# Approximate values from a learned model for materials that may not exist (not simulated directly)

We ran ML-r²SCAN shifted to the HSE06 gap on Rb2NaYF6 (Fm-3m) and found that its V-number is 98.